{"compound": "C17H16O3Se", "space_group": "Cc", "method": "ML-r2SCAN+rVV10", "hole effective mass along the c axis [mₑ]": 8}
{"compound": "EuPa2TiCO10", "space_group": "Cc", "method": "ML-r²SCAN", "hole effective mass along the c axis [mₑ]": 34}
{"compound": "Ag2MgSc4Si4O16", "space_group": "Iba2", "method": "ML-r²SCAN", "hole effective mass along the c axis [mₑ]": 9}
{"compound": "CsKPtSe2", "space_group": "P2", "method": "ML-r2SCAN+rVV10", "hole effective mass along the c axis [mₑ]": 4}
{"compound": "SmMgSbO", "space_group": "P4/nmm", "method": "ML-r²SCAN", "hole effective mass along the c axis [mₑ]": 2.3}
{"compound": "CsH2SeI", "space_group": "Pmma", "method": "ML-r2SCAN+rVV10", "hole effective mass along the c axis [mₑ]": 2.6}
{"compound": "Ac2I4S", "space_group": "R-3m", "method": "ML-r²SCAN", "hole effective mass along the c axis [mₑ]": 1.1}
{"compound": "Cs2MnBrF5", "space_group": "I4mm", "method": "ML-r2SCAN+U+rVV10", "hole effective mass along the c axis [mₑ]": 8}